To the reader: each result here is what a machine-learned model estimates the named functional would give, not a calculation or measurement. Some random noise has been added.

[ML-predicted r2SCAN] The solute segregation energy (energy with the dopant at its preferred interface site less that with it in the semiconductor) for the Li interstitial located at the Si(110)/Au boundary (remark: an idealized interface) is -1.4 eV.
Turning to the P-on-Si substitution in the interfacial region of amorphous HfTiO4/Si(001) (remark: an idealized interface; a learned potential made the glass), the ML-predicted r2SCAN interfacial segregation energy (energy at the preferred interface site, taking the semiconductor interior as zero) amounts to about -0.79 eV.
The predicted interface segregation energy (referenced to the dopant inside the semiconductor, negative if the best interface site attracts it) for substitutional As at the boundary between Si(110) and a film of V (bcc) (remark: an idealized interface), using ML-predicted r2SCAN, is -0.7 eV.
System: Mg at a site normally held by Si located at the Si(111)/Sr (fcc) boundary (remark: an idealized interface); functional: ML-predicted r2SCAN; segregation energy (energy change on moving the dopant from inside the semiconductor to its most stable interface site): -3.9 eV.
For the dopant segregation energy (positive if the dopant prefers the semiconductor interior to every interface site) of an interstitial W atom at the buried interface of amorphous Ca0.8Ge0.2O1.2-covered SiGe(001) (remark: an idealized interface; a learned potential made the glass), ML-predicted r2SCAN yields 0.0 eV.
In the case of the amorphous Al0.7Ca0.3O1.35/SiGe3(001) interface with one Mg atom in place of a host Si atom (remark: an idealized interface; a learned potential made the glass), the minimum segregation energy (interface minus semiconductor interior, at the most favourable site) from ML-predicted r2SCAN is -3.0 eV.
Estimated interfacial segregation energy (energy at the preferred interface site, taking the semiconductor interior as zero) for substitutional Zn on the Ge site at the junction of Cu and Ge(110) (remark: an idealized interface) (ML-predicted r2SCAN): -0.7 eV.
The value we adopt for the ML-predicted r2SCAN segregation energy (best interface site versus semiconductor bulk, negative values favour pile-up) of the Mn interstitial sitting between the amorphous HfTiO4 film and the Si(001) surface (remark: an idealized interface; a learned potential made the glass) is about 0.40 eV.
The ML-predicted r2SCAN prediction for the segregation energy (negative when the best interface site is more stable than a site inside the semiconductor) of In on a host lattice site at the boundary between Ge(001) and a film of PtGe2 (remark: an idealized interface) is about -1.2 eV.
We consider substitutional B on the Ge site at the buried interface of Pt3Si-covered Ge(111) (remark: an idealized interface), for which the ML-predicted r2SCAN best-site segregation energy (interface minus semiconductor interior) is -0.3 eV.
Entry for Sb at a site normally held by Ge at the interface of Ge(111) with an overlayer of Zr2Si (relaxed from COD 2310931) (remark: an idealized interface): ML-predicted r2SCAN dopant segregation energy = about -1.72 eV.
Property: bulk-to-interface transfer energy (dopant energy at the best interface site minus that in the semiconductor); system: Ga on a host lattice site at the interface of Ge(001) with an overlayer of Ga (α-gallium) (remark: an idealized interface); ML-predicted r2SCAN value: about -0.3 eV.
